All values below are estimates from a machine-learned model of what the named method would give, not calculations or measurements. Some random noise has been added.

Checked the ML-r2SCAN segregation energy (dopant energy at the best interface site minus that inside the semiconductor) for one Li atom in an interstitial position at the Ge(001) face beneath a layer of NbPd3 (remark: an idealized interface) and got -1.0 eV.
Estimated interface segregation energy for an extra Hf atom between lattice sites at the interface that Si(111) forms with V3Pt (remark: an idealized interface) (ML-r2SCAN): -2.3 eV.
Going by ML-r2SCAN, the minimum segregation energy (interface minus semiconductor interior, at the most favourable site) for the PtSn2/Si(001) interface with Bi on a host lattice site (remark: an idealized interface) should be -1.24 eV.
In this work, the segregation energy (energy change on moving the dopant from inside the semiconductor to its most stable interface site) for the amorphous Lu0.8Nb0.2O1.7/Ge(001) heterointerface hosting In substituting for Ge (remark: an idealized interface; a learned potential made the glass) at the ML-r2SCAN level is -0.8 eV.
Turning to one Sb atom in place of a host Si atom placed at the Ta-on-Si(110) interface (remark: an idealized interface), the ML-r2SCAN interfacial dopant segregation energy amounts to about -0.9 eV.
In the ML-r2SCAN description of the Nb_i defect at the Ni3Ge/Si(111) interface (remark: an idealized interface), the minimum segregation energy (interface minus semiconductor interior, at the most favourable site) is -1.92 eV.
At the ML-r2SCAN level, the dopant segregation energy for an interstitial Cu atom located at the Si(001)/Ni boundary (remark: an idealized interface) is about -2.10 eV.
If you need the segregation energy (energy change on moving the dopant from inside the semiconductor to its most stable interface site) for the Ag_i defect at the junction of Ba and Si(001) (remark: an idealized interface), ML-r2SCAN gives -3.2 eV.
ML-r2SCAN puts the minimum segregation energy (interface minus semiconductor interior, at the most favourable site) for Al on a host lattice site at the plane of contact between C49-TiSi2 and SiGe(110) (remark: an idealized interface) at -0.81 eV.
ML-r2SCAN segregation energy (best interface site versus semiconductor bulk, negative values favour pile-up) for one Pd atom in an interstitial position at the interface that Ge(001) forms with V3Ir (relaxed from COD 1523683) (remark: an idealized interface): -1.85 eV.
Property: segregation energy (negative when the best interface site is more stable than a site inside the semiconductor); system: one Sc atom in an interstitial position at the Ag/Ge(111) interface (remark: an idealized interface); ML-r2SCAN value: -1.60 eV.
In this work, the energy of segregation (dopant at the optimal interface site minus dopant in the semiconductor) for interstitial Ag at the junction of TaSn2 and SiGe(001) (remark: an idealized interface) at the ML-r2SCAN level is -2.1 eV.
Within ML-r2SCAN, the energy of segregation (dopant at the optimal interface site minus dopant in the semiconductor) for an extra Zr atom between lattice sites located at the Si(111)/Hf5Si3 (Mn5Si3 type) boundary (remark: an idealized interface) comes to -2.3 eV.
